Estimated by a model fitted to DFT

estimated r2SCAN+rVV10 run on Pm3̄m RuAl(100) grown on Pnma Sb₂Se₃(100) (remark: this method failed a lab check: work of separation) finished: work of separation = 3.05 J/m²
estimated r2SCAN+rVV10 run on P3̄m1 Ba₃MgNb₂O₉(011̄1) grown on Pm3̄m TlCl(110) finished: work of separation = 0.68 J/m²
estimated r2SCAN+rVV10 run on P6₃/mmc NbSe₂(0001) grown on I4₁/amd YPO₄(100) (remark: this method failed a lab check: work of separation) finished: work of separation = 0.4 J/m²
estimated r2SCAN+rVV10 run on P6₃/mmc Re(101̄0) grown on Pm3̄m BaZrO₃(110) (remark: this method failed a lab check: work of separation) finished: work of separation = 1.7 J/m²
estimated r2SCAN+rVV10 run on Pnma Sr₃SiO(010) grown on C2/c BiVO₄(010) finished: work of separation = 1.49 J/m²
estimated r2SCAN+rVV10 run on Pm-3n Mo3Si(100) on P-4m2 InGaSb2(100) [zincblende (110)] (remark: this method failed a lab check: work of separation) finished: work of separation = 2.5 J/m²
estimated r2SCAN+rVV10 run on I4/mmm Pt2Si(112) on Pm-3m TaIr3(100) finished: work of separation = 4.59 J/m²
estimated r2SCAN+rVV10 run on I4/mmm Pt₂Si(100) grown on Pm3̄m ZrRh₃(100) finished: work of separation = 3.98 J/m²
estimated r2SCAN+rVV10 run on Pnma HfSi(110) on P63/mmc Be(10-11) finished: work of separation = 2.58 J/m²
estimated r2SCAN+rVV10 run on P6/mmm NdGa₂(0001) grown on Fm3̄m Rh(111) finished: work of separation = 4.18 J/m²
estimated r2SCAN+rVV10 run on Fm3̄m Th(100) grown on P3̄m1 Ta₂C(101̄0) finished: work of separation = 4.08 J/m²
estimated r2SCAN+rVV10 run on Pnma LaGaO₃(001) grown on P4/nmm WO₃(001) finished: work of separation = 1.1 J/m²
estimated r2SCAN+rVV10 run on P21/c MoO2(010) on P63/mmc K3As(0001) (remark: this method failed a lab check: work of separation) finished: work of separation = 1.06 J/m²
estimated r2SCAN+rVV10 run on Pm3̄m LaPd₃(110) grown on Fm3̄m NaBr(110) (remark: this method failed a lab check: work of separation) finished: work of separation = 1.06 J/m²
estimated r2SCAN+rVV10 run on Pmmn Cu₃Sn(001) grown on P4/mmm CuAu(110) finished: work of separation = 2.22 J/m²
estimated r2SCAN+rVV10 run on Pm3̄m SrMg(110) grown on P3₁21 IrGe₄(101̄1) finished: work of separation = 1.92 J/m²